Neural-network predictions for possibly hypothetical materials (not first-principles results):

Task: estimate the ML-DFT-r2SCAN result for LaRhPd₂ (Cmcm).
Answer: plasmonic figure of merit −ε′/ε″ at 633 nm 0.0